{"compound": "GaP(100) covered by TiAl", "method": "ML-r2SCAN meta-GGA", "interface energy E_int [J m-2]": 0.09}
{"compound": "CdSe(000-1) covered by Sn", "method": "ML-r2SCAN meta-GGA", "interface energy E_int [J m-2]": 0.25}
{"compound": "AuZn on ZnO(0001)", "method": "ML-r2SCAN meta-GGA", "interface energy E_int [J m-2]": 0.76}
{"compound": "ZnS(110) covered by RuZn3", "method": "ML-r2SCAN meta-GGA", "interface energy E_int [J m-2]": 1.05}
{"compound": "TaPt2 on Si(001)", "method": "ML-r2SCAN meta-GGA", "interface energy E_int [J m-2]": 0.23}
{"compound": "SiGe(100) covered by TaAl3", "method": "ML-r2SCAN meta-GGA", "interface energy E_int [J m-2]": 1.22}
{"compound": "YPt2 on BP(110)", "method": "ML-r2SCAN meta-GGA", "interface energy E_int [J m-2]": 1.29}
{"compound": "3C-SiC(100) covered by PtZn", "method": "ML-r2SCAN meta-GGA", "interface energy E_int [J m-2]": 1.05}
{"compound": "GaAs(100) covered by RhSn2", "method": "ML-r2SCAN meta-GGA", "interface energy E_int [J m-2]": 0.92}
{"compound": "PtAl2 on Ge(001)", "method": "ML-r2SCAN meta-GGA", "interface energy E_int [J m-2]": 0.97}
{"compound": "Ge(100) covered by ZrNi2Si2", "method": "ML-r2SCAN meta-GGA", "interface energy E_int [J m-2]": 1.16}
{"compound": "Si(111) covered by ZrVSi, with Ge segregation", "method": "ML-r2SCAN meta-GGA", "interface energy E_int [J m-2]": 0.70}
{"compound": "SiGe(100) covered by Cr2AlC", "method": "ML-r2SCAN meta-GGA", "interface energy E_int [J m-2]": 1.23}
{"compound": "diamond(110) covered by TiB", "method": "ML-r2SCAN meta-GGA", "interface energy E_int [J m-2]": 3.55}
{"compound": "AlP(001) covered by TaRu", "method": "ML-r2SCAN meta-GGA", "interface energy E_int [J m-2]": 0.70}
{"compound": "PtGe on ZnTe(110)", "method": "ML-r2SCAN meta-GGA", "interface energy E_int [J m-2]": 0.91}
{"compound": "ZnO(000-1) covered by TaPd2", "method": "ML-r2SCAN meta-GGA", "interface energy E_int [J m-2]": -0.22}
{"compound": "BAs(001) covered by VCoSi", "method": "ML-r2SCAN meta-GGA", "interface energy E_int [J m-2]": 1.86}
{"compound": "TaPd2 on Ge(001)", "method": "ML-r2SCAN meta-GGA", "interface energy E_int [J m-2]": 0.46}
{"compound": "InAs(110) covered by NbSi2", "method": "ML-r2SCAN meta-GGA", "interface energy E_int [J m-2]": 1.50}
{"compound": "InAlAs2(001) covered by ScGa", "method": "ML-r2SCAN meta-GGA", "interface energy E_int [J m-2]": -0.55}
{"compound": "Ni2In3 on H-terminated diamond(001)", "method": "ML-r2SCAN meta-GGA", "interface energy E_int [J m-2]": 1.09}
{"compound": "NiBi2 on Ge(001)", "method": "ML-r2SCAN meta-GGA", "interface energy E_int [J m-2]": 0.47}
{"compound": "AlSb(110) covered by Ti3Au", "method": "ML-r2SCAN meta-GGA", "interface energy E_int [J m-2]": 0.60}
{"compound": "AlGaN2(000-1) covered by YRh", "method": "ML-r2SCAN meta-GGA", "interface energy E_int [J m-2]": 0.99}
{"compound": "α-Ga2O3(0001) covered by Ti2AlC", "method": "ML-r2SCAN meta-GGA", "interface energy E_int [J m-2]": -4.25}
{"compound": "LaSi2 on AlGaN2(10-10)", "method": "ML-r2SCAN meta-GGA", "interface energy E_int [J m-2]": 0.64}
{"compound": "AlP(110) covered by NbSi2", "method": "ML-r2SCAN meta-GGA", "interface energy E_int [J m-2]": 1.68}
{"compound": "Si(100) covered by W5Si3, with S segregation", "method": "ML-r2SCAN meta-GGA", "interface energy E_int [J m-2]": 1.33}
{"compound": "GaAs(110) covered by Nb2AlC", "method": "ML-r2SCAN meta-GGA", "interface energy E_int [J m-2]": 0.47}
{"compound": "Ti2Pd3 on Si(001), with segregated Zr", "method": "ML-r2SCAN meta-GGA", "interface energy E_int [J m-2]": 0.00}
{"compound": "Ge(110) covered by AuCu3", "method": "ML-r2SCAN meta-GGA", "interface energy E_int [J m-2]": 0.84}